Surrogate-model predictions for materials that may not exist

## Cu3Au(111)/Mo2C(101) interface
ML-r2SCAN+rVV10 results
remark: this method failed a lab check
work of separation: 3.12 J/m²

## amorphous S35La32Al28Ce5 oxynitride with 40% N
ML-HSE06 results
remark: a learned potential made the glass
estimated gap with tail states: 3.53 eV

## amorphous Zn85Ti15 oxide
ML-r2SCAN results
remark: a learned potential made the glass
static dielectric constant: 14.9

## bilayer NiSb2O3Br2
ML-r2SCAN+rVV10 results
remark: this method failed a lab check
work of separation: 0.258 J/m²

## Ba3SnO(110) (Pm-3m)/PtSi(100) (Pnma) stack
ML-r2SCAN+rVV10 results
remark: this method failed a lab check
work of separation: 1.66 J/m²

## amorphous B–Si–Ge–Al–O (10.6 at.% B, 9.5 at.% Si, 8.4 at.% Ge, 8 at.% Al and 63.6 at.% O)
ML-r2SCAN+rVV10 results
remark: a learned potential made the glass
density: 2.64 g/cm³

## Bi7LaO12 (C2/c, monoclinic), oxygen vacancy hopping, ion charge: -2, path: the easiest
ML-HSE06 on a learned potential's paths results
migration barrier: 0.65 eV

## Nd3AsN (Pm-3m, cubic)
ML-r2SCAN+rVV10 results
bulk modulus: 94 GPa

## Lu2Be2O5 (Cmcm)
ML-r2SCAN results
shear modulus: 83 GPa

## Ibam SiSe2(010) on Pnma BaBr2(001)
ML-r2SCAN+rVV10 with HSE06 band edges results
valence offset (film less substrate): 0.10 eV

## Sr2CrO5 (C2/m, monoclinic), T = 300 K
ML-r2SCAN results
isotopically pure lattice thermal conductivity: 1.41 W/(m K)

## LaGeBi (Cmcm), (111) surface
ML-r2SCAN+rVV10 results
work function: 3.68 eV